Neural-network predictions for possibly hypothetical materials (not calculations)

ordered AgIn<sub>0.5</sub>Al<sub>0.5</sub>Te<sub>2</sub> (I-4), Ag<sub>In</sub>, in the growth that favours it most by ML-r²SCAN+rVV10 with HSE06 band edges (remark: further charges may be stable) -> formation energy (E<sub>F</sub> = E<sub>g</sub>/2) 0.59 eV
CdAlPSe (R3m), Ni on Cd's site, in the growth that favours it most by ML-r²SCAN+rVV10 with HSE06 band edges (remark: further charges may be stable) -> formation energy (E<sub>F</sub> = E<sub>g</sub>/2) 1.25 eV
Li-Ta-Co-Ga compound LiTaCoGa (F-43m), Ta<sub>Li</sub>, in the growth that favours it most by ML-r²SCAN with HSE06 band edges (remark: further charges may be stable) -> formation energy (E<sub>F</sub> = E<sub>g</sub>/2) 1.74 eV
LiBe<sub>2</sub>AlS<sub>4</sub> (lithium beryllium aluminum sulfide) (Pmn2<sub>1</sub>), V<sub>S</sub>, in the growth that favours it most by ML-r²SCAN+rVV10 with HSE06 band edges (remark: further charges may be stable) -> formation energy (E<sub>F</sub> = E<sub>g</sub>/2) 2.06 eV
Bi<sub>6</sub>WSe<sub>12</sub> (bismuth tungsten selenide) (R-3), W<sub>Bi</sub>, in the growth that favours it most by ML-r²SCAN+rVV10 with HSE06 band edges (remark: further charges may be stable) -> formation energy (E<sub>F</sub> = E<sub>g</sub>/2) 1.04 eV
Ca<sub>3</sub>SnO (calcium tin oxide) (Pm-3m), N<sub>O</sub> by an ML model of the study of a defect (r²SCAN, against HSE06's band edges) (remark: further charges may be stable) -> defect formation energy at mid-gap under the most favorable growth conditions -0.46 eV
ordered Ga<sub>0.5</sub>Al<sub>0.5</sub>P (I-42d), Ga<sub>i</sub>, in the growth that favours it most by ML-r²SCAN with HSE06 band edges (remark: further charges may be stable) -> formation energy (E<sub>F</sub> = E<sub>g</sub>/2) 3.13 eV
Cd<sub>4</sub>OS<sub>3</sub> (Pmn2<sub>1</sub>), Ge<sub>O</sub> by an ML model of the study of a defect (r²SCAN, against HSE06's band edges) (remark: further charges may be stable) -> defect formation energy at mid-gap under the most favorable growth conditions 2.36 eV
SrHf<sub>2</sub>O<sub>5</sub> (strontium hafnium oxide) (C2/m), Hf<sub>i</sub>, in the growth that favours it most by ML-r²SCAN with HSE06 band edges (remark: further charges may be stable) -> formation energy (E<sub>F</sub> = E<sub>g</sub>/2) -2.30 eV
Ga<sub>5</sub>As<sub>3</sub>S<sub>3</sub> (Cm), Mn<sub>Ga</sub>, in the growth that favours it most by ML-r²SCAN+rVV10 with HSE06 band edges (remark: further charges may be stable) -> formation energy (E<sub>F</sub> = E<sub>g</sub>/2) 0.44 eV
BaCdSe2 (Pmc21), Ba vacancy, in the growth that favours it most by ML-r²SCAN+rVV10 with HSE06 band edges (remark: further charges may be stable) -> formation energy (E<sub>F</sub> = E<sub>g</sub>/2) 1.30 eV
ZnMo<sub>2</sub>O<sub>7</sub> (zinc molybdenum oxide) (P2<sub>1</sub>), H<sub>i</sub>, in the growth that favours it most by ML-r²SCAN with HSE06 band edges (remark: further charges may be stable) -> formation energy (E<sub>F</sub> = E<sub>g</sub>/2) 0.15 eV
Ba<sub>2</sub>Ge (barium germanide) (Pnma), La<sub>Ba</sub>, in the growth that favours it most by ML-r²SCAN with HSE06 band edges (remark: further charges may be stable) -> formation energy (E<sub>F</sub> = E<sub>g</sub>/2) -0.20 eV
WSeS (P-6m2), Nb<sub>W</sub>, in the growth that favours it most by ML-r²SCAN+rVV10 with HSE06 band edges (remark: further charges may be stable) -> formation energy (E<sub>F</sub> = E<sub>g</sub>/2) -0.37 eV
Bi<sub>2</sub>MgTiO<sub>6</sub> (bismuth magnesium titanium oxide) (P2<sub>1</sub>/c), Al<sub>Mg</sub>, in the growth that favours it most by ML-r²SCAN with HSE06 band edges (remark: further charges may be stable) -> formation energy (E<sub>F</sub> = E<sub>g</sub>/2) 0.08 eV
FeSe<sub>2</sub> (iron selenide) (Pnnm), P<sub>Se</sub>, in the growth that favours it most by ML-r²SCAN with HSE06 band edges (remark: further charges may be stable) -> formation energy (E<sub>F</sub> = E<sub>g</sub>/2) 0.62 eV
HfSnS<sub>3</sub> (hafnium tin sulfide) (Pnma), N<sub>S</sub>, in the growth that favours it most by ML-r²SCAN+rVV10 with HSE06 band edges (remark: further charges may be stable) -> formation energy (E<sub>F</sub> = E<sub>g</sub>/2) 0.89 eV
As<sub>2</sub>Se<sub>3</sub> (P2<sub>1</sub>/c), N<sub>Se</sub>, in the growth that favours it most by ML-r²SCAN+rVV10 with HSE06 band edges (remark: further charges may be stable) -> formation energy (E<sub>F</sub> = E<sub>g</sub>/2) 2.39 eV
Zn<sub>2</sub>WO<sub>4</sub> (zinc tungsten oxide) (C2/c), Ga<sub>Zn</sub>, in the growth that favours it most by ML-r²SCAN with HSE06 band edges (remark: further charges may be stable) -> formation energy (E<sub>F</sub> = E<sub>g</sub>/2) 1.08 eV
MoSeS (P-3m1), vanadium-on-molybdenum substitution, in the growth that favours it most by ML-r²SCAN+rVV10 with HSE06 band edges (remark: further charges may be stable) -> formation energy (E<sub>F</sub> = E<sub>g</sub>/2) -0.18 eV
SrWO<sub>4</sub> (strontium tungsten oxide) (I4<sub>1</sub>/a), O<sub>i</sub>, in the growth that favours it most by ML-r²SCAN with HSE06 band edges (remark: further charges may be stable) -> formation energy (E<sub>F</sub> = E<sub>g</sub>/2) 2.37 eV
ordered Hf<sub>0.5</sub>Zr<sub>0.5</sub>O<sub>2</sub> (P-1), Hf<sub>i</sub>, in the growth that favours it most by ML-r²SCAN with HSE06 band edges (remark: further charges may be stable) -> formation energy (E<sub>F</sub> = E<sub>g</sub>/2) 0.17 eV
ordered Mg<sub>0.25</sub>Hg<sub>0.25</sub>Cd<sub>0.5</sub>Se (I-42m), Li<sub>Hg</sub>, in the growth that favours it most by ML-r²SCAN+rVV10 with HSE06 band edges (remark: further charges may be stable) -> formation energy (E<sub>F</sub> = E<sub>g</sub>/2) 0.35 eV
La<sub>2</sub>MgO<sub>2</sub>Se<sub>2</sub> (P-4m2), N<sub>Se</sub> by an ML model of the study of a defect (r²SCAN, against HSE06's band edges) (remark: further charges may be stable) -> defect formation energy at mid-gap under the most favorable growth conditions 2.06 eV
ordered Hg<sub>0.25</sub>Zn<sub>0.75</sub>S (P-43m), V<sub>Zn</sub>, in the growth that favours it most by ML-r²SCAN+rVV10 with HSE06 band edges (remark: further charges may be stable) -> formation energy (E<sub>F</sub> = E<sub>g</sub>/2) 1.49 eV
Al<sub>2</sub>S<sub>3</sub> (aluminum sulfide) (P6<sub>1</sub>), V<sub>Al</sub>, in the growth that favours it most by ML-r²SCAN with HSE06 band edges (remark: further charges may be stable) -> formation energy (E<sub>F</sub> = E<sub>g</sub>/2) 1.15 eV
MgB<sub>2</sub>SiAs<sub>4</sub> (I-42m), B<sub>Mg</sub>, in the growth that favours it most by ML-r²SCAN+rVV10 with HSE06 band edges (remark: further charges may be stable) -> formation energy (E<sub>F</sub> = E<sub>g</sub>/2) 1.57 eV
Bi2MgS4 (C2/m), Pb on Bi's site by an ML model of the study of a defect (r²SCAN+rVV10, against HSE06's band edges) (remark: further charges may be stable) -> defect formation energy at mid-gap under the most favorable growth conditions 0.16 eV
Cu<sub>2</sub>CdSiTe<sub>4</sub> (I-42m), P<sub>Si</sub>, in the growth that favours it most by ML-r²SCAN+rVV10 with HSE06 band edges (remark: further charges may be stable) -> formation energy (E<sub>F</sub> = E<sub>g</sub>/2) 1.77 eV
CaZnO2 (Pnma), Cu on Ca's site, in the growth that favours it most by ML-r²SCAN with HSE06 band edges (remark: further charges may be stable) -> formation energy (E<sub>F</sub> = E<sub>g</sub>/2) 0.91 eV
Cd2ZnSe3 (Cc), Se vacancy, in the growth that favours it most by ML-r²SCAN+rVV10 with HSE06 band edges (remark: further charges may be stable) -> formation energy (E<sub>F</sub> = E<sub>g</sub>/2) 1.44 eV
Mg2SnS4 (Pnma), Li on Mg's site by an ML model of the study of a defect (r²SCAN, against HSE06's band edges) (remark: further charges may be stable) -> defect formation energy at mid-gap under the most favorable growth conditions 0.39 eV